Properties predicted by machine learning for materials that may not exist.

When Sc5NbRu5 (C2/m) is calculated with ML-r2SCAN, the max. plasma freq. is 4.38 eV. We ran ML-r2SCAN on rhombohedral ThRh2Si2 (R32) and found that its max. plasma freq. is 3.18 eV. We ran ML-r2SCAN on NiCu4Ir4 (I4/mmm) and found that its max. plasma freq. is 4.57 eV. When orthorhombic CaZn5Pt5RhAu2 (Imm2) is calculated with ML-r2SCAN, the max. plasma freq. is 4.35 eV. When tetragonal Ca4AgZn2 (I4/mmm) is calculated with ML-r2SCAN, the max. plasma freq. is 4.45 eV. We ran ML-r2SCAN on Y4Ga3Ge (Pmm2) and found that its max. plasma freq. is 3.78 eV. We ran ML-r2SCAN on Fe4Ni5Au (P4/mmm) and found that its max. plasma freq. is 6.78 eV. When tetragonal USbAs (I4/mmm) is calculated with ML-r2SCAN, the max. plasma freq. is 3.18 eV. When Ru2Cu (Cmcm) is calculated with ML-r2SCAN, the max. plasma freq. is 6.19 eV. We ran ML-r2SCAN+rVV10 on rhombohedral La8GeAs3P4 (R-3m) and found that its max. plasma freq. is 2.38 eV. We ran ML-r2SCAN on Ca3Au2Ge4 (C2/m) and found that its max. plasma freq. is 4.33 eV. We ran ML-r2SCAN on orthorhombic SrFe2Al3 (Cmcm) and found that its max. plasma freq. is 2.06 eV. When tetragonal TiVCo (P4/mmm) is calculated with ML-r2SCAN, the max. plasma freq. is 4.22 eV. When monoclinic IrZn3B2 (C2/m) is calculated with ML-r2SCAN, the max. plasma freq. is 5.07 eV. We ran ML-r2SCAN on tetragonal LaAgPb2 (P4/mmm) and found that its max. plasma freq. is 5.93 eV. We ran ML-r2SCAN on orthorhombic MoCo2Fe (Cmmm) and found that its max. plasma freq. is 5.18 eV. When hexagonal Zn4Al3 (P6/mmm) is calculated with ML-r2SCAN, the max. plasma freq. is 9.63 eV. We ran ML-r2SCAN on orthorhombic ZrRhZn2 (Pmmn) and found that its max. plasma freq. is 4.63 eV. We ran ML-r2SCAN on Hf4Ta3Zn3W (Cmcm) and found that its max. plasma freq. is 3.96 eV. When orthorhombic Sr2ZnSi3 (Fmmm) is calculated with ML-r2SCAN, the max. plasma freq. is 4.13 eV. When orthorhombic Pd3Au2Ga (Cmmm) is calculated with ML-r2SCAN, the max. plasma freq. is 5.77 eV. When monoclinic Mn2Zn2CuNiPd6 (Cm) is calculated with ML-r2SCAN, the max. plasma freq. is 4.70 eV. We ran ML-r2SCAN on tetragonal TiAgCu (P4/nmm) and found that its max. plasma freq. is 4.20 eV. When tetragonal Hf4AgAu (P4/mmm) is calculated with ML-r2SCAN, the max. plasma freq. is 3.66 eV.